| crystal | space group | functional | remark | result |
|---|---|---|---|---|
| tetragonal BiKSb$_5$Sr$_2$ | P$\bar{4}$m2 | ML-r2SCAN+rVV10 | - | elastic shear modulus 15.9 GPa |
| SiGe (Ge content 65.625%)/SiGe (Ge content 81.25%) heterojunction, strained to Ge (110) | - | ML-HSE06+SOC | this method failed a lab check | valence-band offset (Si$_{0.34375}$Ge$_{0.65625}$ minus Si$_{0.1875}$Ge$_{0.8125}$) -0.10 eV |